Machine-learning estimates, not calculations

formula  functional  remark  result
Pd(001) on TiAl-ended Ti3AlC(001) (antiperovskite structure)  ML-estimated r²SCAN+rVV10  this method has passed no lab check, and failed one on pairs that react  interface separation energy 4.51 J/m2
hexagonal Co(10-11)/orthorhombic BaMgF<sub>4</sub>(010)  ML-estimated r²SCAN+rVV10  this method failed a lab check: work of separation  work of separation per unit area 0.46 J/m2
film of Re(0001) on TaSi<sub>2</sub>(10−11)  ML-estimated r²SCAN+rVV10  this method has passed no lab check, and failed one on pairs that react  interface separation energy 4.16 J/m2
trigonal Ag<sub>2</sub>F(10-10)/TaN(10-11) (P-6m2)  ML-estimated r²SCAN+rVV10  -  work of separation per unit area 3.65 J/m2
film of Ti(0001) on LaGaO<sub>3</sub>(010)  ML-estimated r²SCAN+rVV10  this method failed a lab check: a work of adhesion's change between two substrates  interface separation energy 4.89 J/m2
hexagonal MnAs(10-10)/tetragonal BaSrTi<sub>2</sub>O<sub>6</sub>(110) [perovskite (100)]  ML-estimated r²SCAN+rVV10  this method failed a lab check: work of separation  work of separation per unit area 0.68 J/m2
tetragonal Sn(100)/orthorhombic FeSe<sub>2</sub>(101)  ML-estimated r²SCAN+rVV10  this method failed a lab check: work of separation  work of separation per unit area 1.02 J/m2
W(100) (Im-3m)/cubic Al(100)  ML-estimated r²SCAN+rVV10  -  work of separation per unit area 4.87 J/m2
cubic SrS(100)/cubic FeSi(110)  ML-estimated r²SCAN+rVV10  -  work of separation per unit area 0.83 J/m2
tetragonal CuAl<sub>2</sub>(110)/trigonal CaZn<sub>2</sub>As<sub>2</sub>(0001)  ML-estimated r²SCAN+rVV10  this method failed a lab check: work of separation  work of separation per unit area 1.25 J/m2
tetragonal NiF<sub>2</sub>(100)/cubic ZrO<sub>2</sub>(111)  ML-estimated r²SCAN+rVV10  -  work of separation per unit area 1.33 J/m2
trigonal SrZn<sub>2</sub>As<sub>2</sub>(10-11)/triclinic HfZrO<sub>4</sub>(101) [baddeleyite (-101)]  ML-estimated r²SCAN+rVV10  -  work of separation per unit area 1.02 J/m2
orthorhombic HfTe<sub>5</sub>(010)/cubic VH<sub>2</sub>(111)  ML-estimated r²SCAN+rVV10  -  work of separation per unit area 0.42 J/m2
cubic Al(111)/hexagonal Sc<sub>5</sub>Si<sub>3</sub>(10-10)  ML-estimated r²SCAN+rVV10  -  work of separation per unit area 2.48 J/m2
monoclinic GaTe(20-1)/rhombohedral NaRhO<sub>2</sub>(0001)  ML-estimated r²SCAN+rVV10  -  work of separation per unit area 0.46 J/m2
P6/mmm NbAu2(11-20) on R-3m GaGeTe(0001)  ML-estimated r²SCAN+rVV10  this method failed a lab check: work of separation  work of separation per unit area 0.97 J/m2
Pm-3m AuZn(110) on R-3 ZnPtF6(01-12)  ML-estimated r²SCAN+rVV10  this method failed a lab check: work of separation  work of separation per unit area 0.87 J/m2
hexagonal CdSe(10-10)/tetragonal BaSe<sub>3</sub>(100)  ML-estimated r²SCAN+rVV10  -  work of separation per unit area 0.76 J/m2
cubic K(110)/tetragonal MgF<sub>2</sub>(100)  ML-estimated r²SCAN+rVV10  this method failed a lab check: work of separation  work of separation per unit area 0.43 J/m2
hexagonal V<sub>2</sub>GaC(0001)/monoclinic Cu<sub>2</sub>SnS<sub>3</sub>(010)  ML-estimated r²SCAN+rVV10  this method failed a lab check: work of separation  work of separation per unit area 3.51 J/m2
W(100) (Im-3m)/tetragonal La<sub>2</sub>O<sub>2</sub>Te(101)  ML-estimated r²SCAN+rVV10  this method failed a lab check: work of separation  work of separation per unit area 1.41 J/m2
cubic MgCu<sub>2</sub>(110)/rhombohedral AlF<sub>3</sub>(11-20)  ML-estimated r²SCAN+rVV10  this method failed a lab check: work of separation  work of separation per unit area 0.8 J/m2
TiSi<sub>2</sub>(111) (Fddd)/orthorhombic InS(010)  ML-estimated r²SCAN+rVV10  this method failed a lab check: work of separation  work of separation per unit area 1.26 J/m2
Fm-3m LuS(100) on Fd-3m LuRh2(100)  ML-estimated r²SCAN+rVV10  -  work of separation per unit area 2.72 J/m2